Estimated by a model fitted to DFT

| Crystal | Method | Work of separation [J/m²] |
|---|---|---|
| F-43m CdS(110) on Cmce Ba2PdF6(100) | ML-r2SCAN+rVV10 | 0.69 |